Machine-learning estimates, not calculations

ML-estimated r2SCAN+rVV10 predicts that antifluorite K₂S (110) covered by monoclinic InTaO₄ (110) has an ideal work of separation of 1.3 J/m^2. ML-estimated r2SCAN+rVV10 predicts that Fm-3m Cu(111) on P21/c PrCuS2(001) (remark: this method failed a lab check: work of separation) has an ideal work of separation of 1.3 J/m^2. ML-estimated r2SCAN+rVV10 predicts that orthorhombic Ag₂SiO₃ (010) covered by monoclinic ZnWO₄ (010) has an ideal work of separation of 0.8 J/m^2. ML-estimated r2SCAN+rVV10 gives Pnma Nb2C(100) on R-3m CuInO2(01-12) (remark: this method failed a lab check: work of separation) an ideal work of separation of 2.5 J/m^2. ML-estimated r2SCAN+rVV10 predicts that Al₃Sc (111) on top of Y₂Si₂O₇ (110) (remark: this method failed a lab check: a work of adhesion's change between two substrates) has an ideal work of separation of 1.1 J/m^2. ML-estimated r2SCAN+rVV10 predicts that Na (110) on top of ScN (001) (remark: this method failed its lab check) has an ideal work of separation of 0.5 J/m^2. ML-estimated r2SCAN+rVV10 gives rhombohedral CdCN₂ (01-12) covered by orthorhombic Ti₃B₄ (001) (remark: this method failed a lab check: work of separation) an ideal work of separation of 2.1 J/m^2. ML-estimated r2SCAN+rVV10 predicts that cubic SrS (100) covered by kesterite Cu₂ZnGeTe₄ (001) has an ideal work of separation of 0.7 J/m^2. ML-estimated r2SCAN+rVV10 gives Im-3m Nb(100) on Fm-3m NaF(100) (remark: this method failed a lab check: work of separation) an ideal work of separation of 1 J/m^2. ML-estimated r2SCAN+rVV10 gives cubic ScAs (100) covered by rhombohedral PdCoO₂ (01-15) an ideal work of separation of 2 J/m^2. ML-estimated r2SCAN+rVV10 predicts that half-Heusler LiZnN (110) covered by B2 YAg (100) (remark: this method failed a lab check: work of separation) has an ideal work of separation of 2.4 J/m^2. ML-estimated r2SCAN+rVV10 predicts that rhombohedral Al₂O₃ (0001) covered by body-centered tetragonal In (001) (remark: this method failed a lab check: work of separation) has an ideal work of separation of 0.8 J/m^2. ML-estimated r2SCAN+rVV10 gives tetragonal TiAlN₂ (001) [rock salt (100)] covered by hexagonal MnAs (10-11) an ideal work of separation of 1.8 J/m^2. ML-estimated r2SCAN+rVV10 gives tetragonal TlInSe₂ (100) covered by orthorhombic Cs₂S₃ (110) an ideal work of separation of 0.3 J/m^2. ML-estimated r2SCAN+rVV10 gives cubic Rb₂S (111) covered by β-Ta₂N (10-10) (remark: this method failed a lab check: work of separation) an ideal work of separation of 0.8 J/m^2. ML-estimated r2SCAN+rVV10 predicts that C15 ScNi₂ (110) covered by fcc Al (100) has an ideal work of separation of 3.8 J/m^2.